Estimates, from a fitted model

For each compound: ML-estimated energy gap [electronvolts]; ML-estimated thermal conductivity [W m⁻¹ K⁻¹]
Cs<sub>2</sub>Ge<sub>3</sub>(ScS<sub>5</sub>)<sub>2</sub>, 2.54 1.06
Cs2ZnTe2, 3.12 0.67
Tl<sub>2</sub>InGaSe<sub>0.3</sub>Te<sub>3.7</sub>, 0.94 0.402
FeHg3Se4I, 1.41 0.437
SrMgGeSe<sub>4</sub>, 2.41 1.04
Rb<sub>2</sub>Ta<sub>2</sub>CO<sub>8</sub>, 4.12 1.49
Ge<sub>4</sub>H<sub>8</sub>PFNCl<sub>4</sub>, 4.26 1.14
MgAg<sub>2</sub>GeS<sub>4</sub>, 2.73 0.66
NbRuS<sub>4</sub>, 0.73 9.8
ZnAgAsS4, 2.11 0.92
CaSr5O6, 5.57 4.57
KScS<sub>2</sub>O<sub>6</sub>, 5.55 2.26
KTa<sub>3</sub>(SeO<sub>6</sub>)<sub>2</sub>, 3.98 2.12
Na<sub>0.3</sub>Tl<sub>0.7</sub>SbSe<sub>2</sub>, 1.14 0.487
Li<sub>3</sub>Cu<sub>3</sub>S<sub>8</sub>, 1.21 7.2
LaAgGeS<sub>4</sub>, 2.85 0.81
Cd<sub>0.09</sub>Mg<sub>0.91</sub>CO<sub>3</sub>, 6.24 5.2
Cr<sub>2</sub>ZnS<sub>0.2</sub>Se<sub>3.8</sub>, 1.32 2.83
LaHSeO, 3.35 3.19
MgSiAg2Se4, 2.50 0.399
Ba<sub>4</sub>Te<sub>0.3</sub>Ge<sub>2.7</sub>S<sub>9</sub>Cl<sub>2</sub>, 2.76 0.77
Ba<sub>4</sub>RuO<sub>6</sub>, 0.98 1.53
EuGa<sub>2</sub>Br<sub>8</sub>, 3.61 0.64
Zn0.95Cd0.05O, 3.07 17.1
NaMg3AlCr5O20, 2.47 3.25
AlBP2, 2.13 58
NaYb(AsS3)2, 1.66 1.11
Sr<sub>3</sub>CaGe<sub>2</sub>O<sub>6</sub> (P-3m1), 3.09 1.65
Ca<sub>2</sub>FeBrO<sub>3</sub>, 2.17 4.55
K3Sm0.9Sc0.1Cl6 (Fm-3m), 5.80 1.03
Zr<sub>1.86</sub>Cu<sub>0.25</sub>Tl<sub>0.75</sub>Se<sub>4</sub>, 0.83 1.11
AgGa<sub>0.93</sub>Rh<sub>0.07</sub>O<sub>2</sub>, 2.50 4.82